ML-r2SCAN+SOC gives BaLu2O4 in Cmc21 a VB spin splitting of 2.7 meV. ML-r2SCAN gives LaYRhCu in Amm2 a ρλ figure of merit along the worst transport axis of 21 ×10⁻¹⁶ Ω m². ML-r2SCAN predicts that Cu₃TaSe₃S in R3m, No. 160 has a piezoelectric stress coefficient e_33 maximized over crystal orientation of 0.2 C/m². ML-r2SCAN predicts that LaScAl₂Si₅Pd₂₄ in P3̄m1, No. 164 has an elastic modulus c33 of 237 GPa. ML-r2SCAN+rVV10 shifted to the HSE06 gap predicts that Si₁₃H₁₁FO₄ in P1̄, No. 2 has a RI (long-wavelength limit) of 2.1. ML-r2SCAN+SOC predicts that Na₆MnBe₂Se₆ in Ibam, No. 72 has a r²SCAN bandgap including SOC of 2.7 eV. ML-r2SCAN+U predicts that tin(II) tungstate in Pnma, No. 62 has an estimated minimum direct band gap of 2.4 eV. ML-r2SCAN predicts that Ca₃MgGeN₄ in Pnna, No. 52 has an elastic modulus c11 of 187 GPa.